Machine-learning estimates for materials that may not exist.

Q: What does ML-DFT (r2SCAN) give for an isolated Sb impurity in Si (space group Im-3m, no. 229)?
A: The solution energy referenced to the solute's elemental chemical potential is 1.27 eV.

Q: What does ML-r2SCAN+rVV10 give for C12H8O4Pb (space group C2/c)?
A: The compression modulus is 20.6 GPa.

Q: What does ML-DFT (r2SCAN) give for a (011)-oriented surface of VNdLi2O4 (space group P21/c, no. 14) (from the bulk band edges) (remark: 4f levels left out)?
A: The ionization potential (IP) is 2.65 eV.

Task: estimate the ML-r2SCAN+rVV10 result for the tetragonal PrOCl(001)/orthorhombic BaNb2O6(021) interface (remark: this method failed a lab check).
Answer: interface separation energy 0.47 J/m2

Q: What does ML-HSE06 + SOC give for the junction between In0.125Ga0.875As0.125Sb0.875 and In0.125Al0.75Ga0.125As0.4375Sb0.5625, strained to InAs (001) (remark: this method failed a lab check)?
A: The E_c(second layer) - E_c(first layer) is 0.47 eV.

Task: estimate the ML-r2SCAN with HSE06's shift result for a-Se-Ge-Te (8 at.% Ge and 7 at.% Te, balance Se) (remark: a learned potential made the glass; this method failed a lab check).
Answer: estimated Tauc gap 1.37 eV

Task: estimate the ML-DFT (r2SCAN) result for a-SiLaTiON (29.4 at.% Si, 6.8 at.% La, 1.5 at.% Ti, 43 at.% O and 19.3 at.% N) (remark: a learned potential made the glass).
Answer: formation energy E_f -2.44 eV/atom

Task: estimate the ML-RPBE result for a (001)-oriented surface of BiRhIn2Ni4O12 (space group P1, no. 1).
Answer: RPBE ΔE_ads(*O) 2.49 eV

Task: estimate the ML-r2SCAN+rVV10 result for CdSrCl4 (space group P2/m, no. 10).
Answer: m_e* 0.50 m_e

Q: What does ML-r2SCAN+rVV10 give for RbClO4 (space group P-3m1, no. 164)?
A: The hole effective mass m_h* is 9.2 m_e.

Q: What does ML-r2SCAN+rVV10 give for C6H8AuN3 (space group C2221, no. 20)?
A: The m_e* is 1.53 m_e.

Task: estimate the ML-DFT (r2SCAN) result for the (110) surface of YIn2AlSe6 (space group C2/c).
Answer: ionization potential (IP) 6.21 eV

Q: What does ML-hybrid DFT (HSE06) give for Ge on P's site in In4AsP3 (space group P-43m) (remark: further charges may be stable)?
A: The trap level E_t − E_v (0/+1) is 0.01 eV.

Task: estimate the ML-DFT (r2SCAN) result for Sr2NiPt3Ga4 (space group P-4m2).
Answer: bare plasma frequency ω_pl 4.43 eV

Task: estimate the ML-DFT (r2SCAN) result for Zn2TiSc3Hf (space group Cmme, no. 67).
Answer: bare plasma frequency ω_pl 2.15 eV

Q: What does ML-GW (G0W0@HSE06) give for SnTi2O6 (space group Pnnm, no. 58)?
A: The estimated VBM–CBM gap is 4.26 eV.

Q: What does ML-DFT (r2SCAN) give for CsSi2BO6 (space group P212121, no. 19)?
A: The hole effective mass m_h* is 11.5 m_e.

Task: estimate the ML-r2SCAN+U result for Mo3Tc3TiO21 (space group P-1, no. 2) (remark: without LO-TO splitting).
Answer: highest-frequency Γ mode without LO–TO splitting 1036 cm⁻¹

Task: estimate the ML-DFT (r2SCAN) result for amorphous Sb30S6Se64 (remark: a learned potential made the glass).
Answer: ε_s 23.4

Task: estimate the ML-DFT (r2SCAN) result for a-HfAlON (21.6 at.% Hf, 20.7 at.% Al, 24.8 at.% O and 32.9 at.% N) (remark: a learned potential made the glass).
Answer: ε_s 17.6

Task: estimate the ML-r2SCAN+rVV10 result for TcIn32As7C24 (space group P1).
Answer: formation energy from the elements 0.08 eV/atom

Q: What does ML-r2SCAN with HSE06 band edges give for the TiZn3/InAlAs2(001) contact (remark: this method failed a lab check)?
A: The Schottky barrier Φ_n is 0.48 eV.

Q: What does ML-r2SCAN with HSE06 band edges give for the point defect S_i in ordered MgSe0.8S0.2 (space group R3m, no. 160) (at the defect's most favorable μ limit) (remark: further charges may be stable)?
A: The formation energy for E_F in the middle of the band gap is 1.53 eV.

Task: estimate the ML-hybrid DFT (HSE06) result for Y2Mg3Ge3Br7 (space group P-3m1).
Answer: estimated VBM–CBM gap 0.44 eV

Task: estimate the ML-DFT (PBEsol) result for the (20-3) surface of Ca3MgSn3 (space group C2/m).
Answer: surface energy 0.66 J/m2

Task: estimate the ML-DFT (r2SCAN) result for BiAgNaRb (space group P21/m, no. 11).
Answer: optical dielectric constant calculated with r2SCAN 9.1

Task: estimate the ML-DFT (r2SCAN) result for beta-AlF3.
Answer: optical dielectric constant calculated with r2SCAN 1.86

Q: What does ML-DFT (r2SCAN) give for the Ta3Sn/InAlAs2(110) contact?
A: The interface energy per unit area is 0.88 J/m2.

Q: What does ML-r2SCAN with hybrid band edges give for a film of amorphous Ti0.7Ta0.3O1.56N0.39 on 4H-SiC (remark: a learned potential made the glass; this method failed a lab check)?
A: The electron injection barrier is -0.61 eV.

Task: estimate the ML-r2SCAN with HSE06 band edges result for the point defect Si_Se in ordered Na1.75Li0.25CaNpSe4 (space group P-1, no. 2) (remark: further charges may be stable).
Answer: trap level E_t − E_v (0/+1) 0.95 eV

Q: What does ML-DFT-LDA give for a (11-20)-oriented surface of BiGaCdSe (space group P3m1, no. 156)?
A: The surface energy is 0.41 J/m2.

Task: estimate the ML-DFT (r2SCAN) result for a (010)-oriented surface of Nb5PCu2 (space group Cmcm, no. 63).
Answer: electron work function 4.27 eV